{"compound": "β-Al0.5In0.25Ga1.25O3–β-AlxIn1−xGaO3 (x = 0.75) heterointerface (substrate: β-AlIn0.5Ga0.5O3(−201))", "method": "an ML model of a dielectric-dependent hybrid with spin–orbit coupling", "remark": "this method failed a lab check", "hole barrier from the first layer into the second layer [eV]": 0.11}